Output of a DFT surrogate for possibly hypothetical materials (not first-principles results)

GaTiVO6 in P42nm / ML-r²SCAN / bulk modulus K 224 GPa
Nd2TaNbO8 in #1 / ML-r²SCANh / static relative permittivity 18.9